Machine-learning estimates, not calculations

Q: What does ML-r2SCAN+rVV10 give for Ce(111) on SiO2(111) (α-cristobalite structure) (remark: this method failed a lab check: a work of adhesion's change between two substrates)?
A: The work of separation is 1.5 J/m².

Task: estimate the ML-r2SCAN+rVV10 result for K<sub>3</sub>OI(100)/PbF<sub>2</sub>(111).
Answer: work of separation 1.1 J/m²

Task: estimate the ML-r2SCAN+rVV10 result for V<sub>3</sub>B<sub>2</sub>(100)/Zr<sub>2</sub>Ni(101).
Answer: work of separation 4.6 J/m²

Task: estimate the ML-r2SCAN+rVV10 result for Au(001) on top of Nb<sub>2</sub>O<sub>5</sub>(110) (remark: this method failed a lab check: a work of adhesion's change between two substrates).
Answer: work of separation 0.7 J/m²

Task: estimate the ML-r2SCAN+rVV10 result for Mg(0001)/Zr<sub>3</sub>Te(101).
Answer: work of separation 1.6 J/m²

Q: What does ML-r2SCAN+rVV10 give for CaO<sub>2</sub>(001)/RbGeI<sub>3</sub>(110)?
A: The work of separation is 0.2 J/m².

Task: estimate the ML-r2SCAN+rVV10 result for KF(100)/In<sub>2</sub>Ge<sub>2</sub>O<sub>7</sub>(010).
Answer: work of separation 0.7 J/m²

Q: What does ML-r2SCAN+rVV10 give for Ta<sub>2</sub>C(10-10)/Rb<sub>2</sub>P<sub>3</sub>(001) (remark: this method failed a lab check: work of separation)?
A: The work of separation is 2.2 J/m².

Task: estimate the ML-r2SCAN+rVV10 result for Hf<sub>2</sub>S(0001)/ScF<sub>3</sub>(110) (remark: this method failed a lab check: work of separation).
Answer: work of separation 1.3 J/m²

Q: What does ML-r2SCAN+rVV10 give for Mo<sub>3</sub>Ge(111)/Sb<sub>2</sub>TeSe<sub>2</sub>(0001) (remark: this method failed a lab check: work of separation)?
A: The work of separation is 2.5 J/m².

Task: estimate the ML-r2SCAN+rVV10 result for Mg<sub>2</sub>Si(111)/InSb(111)A.
Answer: work of separation 1 J/m²

Q: What does ML-r2SCAN+rVV10 give for TaRuSb(110)/BP(110)?
A: The work of separation is 2.8 J/m².

Task: estimate the ML-r2SCAN+rVV10 result for FeSe<sub>2</sub>(101)/YCuO<sub>2</sub>(11-20).
Answer: work of separation 0.8 J/m²

Q: What does ML-r2SCAN+rVV10 give for TaAs<sub>2</sub>(10-1)/Li<sub>2</sub>S(111) (remark: this method failed a lab check: work of separation)?
A: The work of separation is 0.4 J/m².

Q: What does ML-r2SCAN+rVV10 give for ScPt<sub>3</sub>(111)/BaAg<sub>5</sub>(11-21)?
A: The work of separation is 2.4 J/m².

Task: estimate the ML-r2SCAN+rVV10 result for K<sub>2</sub>MgH<sub>4</sub>(001)/MgO(100).
Answer: work of separation 0.4 J/m²